Machine-learning estimates, not calculations

formula, space group, case, method, remark, result
cubic ZnS, -, (Be_Zn + Nb_Zn) complex, estimated HSE06, -, "binding energy Eb (Be_Zn^0 + Nb_Zn^0 → (Be_Zn-Nb_Zn)^0, energy cost of separating the pair) 0.16 eV"
baddeleyite-type HfO2, -, (Sc_Hf + Si_Hf) complex, estimated HSE06, shallow levels aren't counted, (0/+) defect level above the top of the valence band 0.5 eV
diamond cubic Si, Fd-3m, Cl on Si's site next to interstitial Ni, ML-estimated HSE06, -, "binding energy Eb (Fermi energy at the valence band edge, energy cost of separating the pair) 0.09 eV"
hafnon (HfSiO4), -, (Zn_Hf + Ni_i) complex, ML-HSE06, -, "binding energy Eb (Zn_Hf^- + Ni_i^2+ → (Zn_Hf-Ni_i)^+, energy cost of separating the pair) 3.08 eV"
monoclinic ZrO2, P21/c, (F_O + Li_i) complex, surrogate HSE06, shallow levels aren't counted, (+/2+) defect level above the top of the valence band 4.8 eV
4H-SiC, P63mc, Be on Si's site next to Pd on Si's site, estimated HSE06, -, "binding energy Eb (neutral defects, energy cost of separating the pair) 0.84 eV"
corundum Al2O3, R-3c, "vacancy-mediated carbon diffusion on the aluminum sublattice, q=-2", estimated r2SCAN, -, migration barrier 2.78 eV
monoclinic Ga2O3, -, (Na_Ga + Zr_Ga) complex, ML-HSE06, shallow levels aren't counted, (0/+) defect level above the top of the valence band 0.76 eV
low quartz (SiO2), -, (Ga_Si + Zn_Si) complex, ML-HSE06, -, "binding energy Eb (Ga_Si^- + Zn_Si^0 → (Ga_Si-Zn_Si)^-, energy cost of separating the pair) 0.87 eV"
GaN (gallium nitride), -, (Be_Ga + La_Ga) complex, ML-predicted HSE06, -, "binding energy Eb (Be_Ga^0 + La_Ga^+ → (Be_Ga-La_Ga)^+, energy cost of separating the pair) 1.04 eV"
AlN (aluminum nitride), -, (P_Al + Va_Al) complex, surrogate HSE06, shallow levels aren't counted, (0/+) defect level below the bottom of the conduction band 3.92 eV